Surrogate-model predictions

estimated r2SCAN+rVV10 gives LaMg2(110) (Fd-3m) on top of SmRh(110) (Pm-3m) a work of interfacial separation of 2.25 J/m2.
estimated r2SCAN+rVV10 gives Ti(0001) (P63/mmc) on top of CeO2(111) (Fm-3m) (remark: this method failed a lab check: work of separation) a work of interfacial separation of 3.75 J/m2.
estimated r2SCAN+rVV10 predicts that I4/mcm Mo2B(211) on Pnma Ni3B(001) has a work of interfacial separation of 5.21 J/m2.
estimated r2SCAN+rVV10 gives Fm-3m La(100) on Pm-3m YZn(111) a work of interfacial separation of 2.03 J/m2.
estimated r2SCAN+rVV10 predicts that Rh(111) (Fm-3m) on top of Tl2PtCl6(111) (Fm-3m) (remark: this method failed a lab check: work of separation) has a work of interfacial separation of 1.06 J/m2.
estimated r2SCAN+rVV10 predicts that R3m ZrCl2(0001) on C2/c ZnSiO3(010) has a work of interfacial separation of 0.26 J/m2.
estimated r2SCAN+rVV10 predicts that AlInN2(100) (Pmc21) [wurtzite (11-20)] on top of ZnO(11-20) (P63mc) has a work of interfacial separation of 4.07 J/m2.
estimated r2SCAN+rVV10 predicts that MgB2(0001) (P6/mmm) on top of PdCu3(111) (Pm-3m) has a work of interfacial separation of 3.88 J/m2.